Estimates, from a fitted model

Columns: ML-estimated formation enthalpy [eV per atom]; ML-estimated thermal conductivity k [W/m·K]; ML-estimated Debye temperature θ_D [kelvins]; ML-estimated bulk modulus B [GPa]
Sr2PbO1.2S2.8, -1.77 1.03 233 49.3
SnK2Cl4, -1.75 0.69 184 15.5
CdPH4Cl3, -0.67 1.05 195 13.6
SmIO, -2.99 2.85 202 38.2
GdMnPd5, -0.62 26.4 288 150
Ba2CuI6, -1.51 0.451 125 19.9
V2Fe4S9, -0.74 2.77 312 51
NaAlH2GeO5, -2.14 2.98 480 56
Nb5Al3 (I4/mcm), -0.30 14.6 410 166
CrFeTl2S4, -0.61 1.09 182 33.4
La5Gd2F21, -4.41 2.54 340 92
Br14Mn2Rb8Sn, -1.67 0.455 137 14.7
Ge4Si2.491P0.159, -0.02 20.2 421 79
YNaCl4, -2.44 1.39 209 21.0
Gd5As3, -1.31 2.43 231 68
LuSm2OF7, -4.31 1.90 345 108